Values estimated by a neural network:

Compound  Symmetry  Functional  Result
monoclinic RbPrPdO3  C2/m  ML-DFT-r2SCAN  ε_inf 4.9
triclinic Cs2SrCa4TiTe8  P-1  ML-r²SCAN and r²SCAN+rVV10  ε_inf 6.1
triclinic CuGeF6  P-1  ML-DFT-HSE06  ε_inf 2.2
monoclinic Y(TeO3)F  P21/m  ML-DFT-r2SCAN  ε_inf 3.1
Zr2SnGeO8  I-42m  ML-DFT-r2SCAN  ε_inf 4.6
monoclinic Zr3W8SiO32  C2  ML-DFT-r2SCAN  ion-clamped dielectric constant (r²SCAN) 4.0
Mn3FeRuW3O16  C2  ML-DFT-HSE06  ε_inf 5.8
Y2InSiAs3O14  P21/c  ML-DFT-HSE06  ε_inf 3.2
orthorhombic CdAsP  Pmma  ML-DFT-r2SCAN  ε_inf 10
cubic Sr2InNbO6  Fm-3m  ML-DFT-r2SCAN  ε_inf 4.3
orthorhombic YGaTeO6  Pbcm  ML-DFT-r2SCAN  ion-clamped dielectric constant (r²SCAN) 3.8
monoclinic TlLa2IrO6  P21/c  ML-r²SCAN and HSE06  ε_inf 6.0
HfSn3O5  Pcca  ML-DFT-HSE06  ε_inf 5.5
monoclinic MgNiO2  C2/c  ML-DFT-HSE06  ε_inf 3.8
cubic Nd2TeSe2  F-43m  ML-DFT-HSE06  ε_inf 6.7
CdAl2SiAs4  I-42m  ML-DFT-r2SCAN  ion-clamped dielectric constant (r²SCAN) 10
tetragonal AsO2  I41/a  ML-r²SCANh  ε_inf 3.4
tetragonal CaCePa2O8  I-4m2  ML-DFT-HSE06  ε_inf 5.1
monoclinic BeSiO3  Cc  ML-DFT-HSE06  ε_inf 2.5
triclinic C10H12O14La2  P-1  ML-DFT-HSE06  ε_inf 2.6
orthorhombic CuTa3O8  Pmma  ML-DFT-r2SCAN  ε_inf 6.3
tetragonal Ba3Ti2O7  I4/mmm  ML-DFT-HSE06  ε_inf 4.8
triclinic Na3Ca3ZrAtN4  P1  ML-DFT-HSE06  ε_inf 4.7
Ca3La4O9  R3  ML-DFT-r2SCAN  ion-clamped dielectric constant (r²SCAN) 3.9
triclinic Na2Mg(SeO4)2·2H2O  P-1  ML-DFT-r2SCAN  ε_inf 2.6
monoclinic BaTi2F8  C2/m  ML-r²SCAN0  ε_inf 2.5
rhombohedral Ag2ZnSiS4  R3  ML-DFT-r2SCAN  ε_inf 5.8
orthorhombic MgCaGe2N4  Pmn21  ML-DFT-r2SCAN  ion-clamped dielectric constant (r²SCAN) 4.9
monoclinic Ba2Cr8S7O7  P21/c  ML-DFT-r2SCAN  ion-clamped dielectric constant (r²SCAN) 7.8
RbCoBr3  P63/mmc  ML-DFT-HSE06  ε_inf 3.3
tetragonal Y2TaO4(PO4)  I-4m2  ML-DFT-HSE06  ε_inf 3.3
monoclinic CsCrP2Se4S3  C2  ML-r²SCAN and r²SCAN+rVV10  ε_inf 5.4